Crystal & Symmetry & Theory & Largest intraband plasma frequency [eV] \\
\hline
Sr2Ga3Si2 (strontium gallium silicide) & C2/m, monoclinic & ML-DFT (r2SCAN) & 4.55 \\
NbCo4Al5 intermetallic & P4/mmm, tetragonal & ML-DFT (r2SCAN) & 3.66 \\
La2Ag12Ga7 intermetallic & P-3, trigonal & ML-DFT (r2SCAN) & 4.56 \\
Sr2Ag6Zn3 intermetallic & R-3c, rhombohedral & ML-DFT (r2SCAN) & 4.70 \\
PrThCo2Re2Os4 & Pmmm, orthorhombic & ML-DFT (r2SCAN) & 3.43 \\
MgSc7In7Ru4Pt & P4mm & ML-DFT (r2SCAN) & 3.55 \\
ordered Ta2.5Nb0.5Sb & P-4m2, tetragonal & ML-DFT (r2SCAN) & 2.54 \\
Fe3RhIr & Cmcm & ML-DFT (r2SCAN) & 5.04 \\
Hf3MgIn3TcIr9 & P-4, tetragonal & ML-DFT (r2SCAN) & 3.92 \\
ordered YTe0.2Se0.8 & C2/m, monoclinic & ML-r²SCAN+rVV10 & 4.93 \\
Ni4Au3V intermetallic & I4/mmm, tetragonal & ML-DFT (r2SCAN) & 3.94 \\
Mn3Al11Fe6Ni6Ru2 & P3m1, trigonal & ML-DFT (r2SCAN) & 3.04 \\